Machine-learning estimates, not calculations

crystal	symmetry	case	method	remark	result
4H-SiC	-	first-neighbour pair formed by substitutional Mg on the Si site and K occupying one C site	ML-estimated HSE06	-	binding energy (positive if they attract) (Fermi level at the conduction band's bottom) -1.62 eV
ferroelectric orthorhombic HfO2	-	S on the O site beside La substituting for Hf	estimated HSE06	shallow levels aren't counted	transition level above valence band (-1/-2) 5.82 eV
α-Al2O3	-	Hf_Al-Li_i complex	ML-HSE06	shallow levels aren't counted	-1/-2 level relative to the VBM 7.91 eV
ZrO2	P42/nmc	selenium migration by the vacancy mechanism, tetragonal, on O's site, paired with a vacancy of O, charge +2	estimated r2SCAN	-	kinetic barrier to long-range diffusion 2 eV